Calculated results with some random noise added

monoclinic HfO2, Si replacing a Hf atom next to Zr substituting for Hf by approximate HSE06 -> binding energy of the complex formed via Si_Hf(-1) + Zr_Hf(0) → Si_Hf–Zr_Hf(-1) 0.23 eV